Machine-learning estimates for materials that may not exist (not simulated directly).

When an In2FeSb2Se6(100) slab in P-1 (from the bulk band edges) is calculated with ML-r²SCAN+rVV10, the ionization potential is 4.91 eV.